crystal; space group; method; electrical resistivity times electron mean free path (ρ·λ) for transport along the best axis [×10⁻¹⁶ Ω m²]
AlHfRu; P6̄2m, #189; ML-r²SCAN; 12.8
CeTh2Mg2TaS3O4; C2; ML-r²SCAN; 89